compound	symmetry	case	functional	remark	result
YAl3N4	Cm	Sc on Y's site	an ML model of the study of a defect (r²SCAN, against HSE06's band edges)	further charges may be stable	defect's formation energy in mid-gap, under the growth that favours it -0.82 eV
Zn4AgAuO6	P63cm	Au on Zn's site, in the growth that favours it most	ML-r²SCAN with HSE06 band edges	further charges may be stable	formation energy with Fermi level in mid gap 1.83 eV